# Predictions of a model fitted to DFT for materials that may not exist (not first-principles results)

## a-Si26.6Ta6.1Y3.2O45.5N18.6
an ML model of a learned potential results
mass density (ρ): 3.78 g/cc

## amorphous germanium-silicon-antimony-tellurium-selenium (11 at.% Ge, 19 at.% Si, 27 at.% Sb, 33 at.% Te and 10 at.% Se)
an ML model of a learned potential results
mass density (ρ): 4.94 g/cc

## amorphous germanium-arsenic-antimony (11 at.% Ge, 8 at.% As and 81 at.% Sb)
an ML model of a learned potential results
mass density (ρ): 5.68 g/cc

## amorphous Si76Y24 oxynitride with 40% N
an ML model of a learned potential results
mass density (ρ): 3.35 g/cc

## amorphous Mg45Al29Sb26 oxide
an ML model of a learned potential results
mass density (ρ): 3.66 g/cc

## amorphous Ge62Sr22Y16 oxynitride with 16% N
an ML model of a learned potential results
mass density (ρ): 4.24 g/cc

## amorphous Si93Sc7 oxynitride with 38% N
an ML model of a learned potential results
mass density (ρ): 2.67 g/cc

## amorphous gallium-arsenic-selenium (4 at.% Ga, 60 at.% As and 36 at.% Se)
an ML model of a learned potential results
mass density (ρ): 4.44 g/cc

## amorphous germanium-silicon-arsenic-selenium (57 at.% Ge, 16 at.% Si, 6 at.% As and 21 at.% Se)
an ML model of a learned potential results
mass density (ρ): 4.49 g/cc

## a-Si19.1Ta7.9Sc5.9O67
an ML model of a learned potential results
mass density (ρ): 3.68 g/cc

## amorphous Sb26Ge11Si12Se51
an ML model of a learned potential results
mass density (ρ): 4.49 g/cc

## amorphous S88Ta12 oxynitride with 18% N
an ML model of a learned potential results
mass density (ρ): 3.54 g/cc

## a-Si18.1Ta15.4O50.6N16
an ML model of a learned potential results
mass density (ρ): 4.83 g/cc

## amorphous Al80Si16Ti4 oxide
an ML model of a learned potential results
mass density (ρ): 2.82 g/cc

## a-Sc20.6Si10.1Al4.5Ti2.3O62.5
an ML model of a learned potential results
mass density (ρ): 3.26 g/cc

## a-Si19.6Sr11.9Y6.9O61.5
an ML model of a learned potential results
mass density (ρ): 3.61 g/cc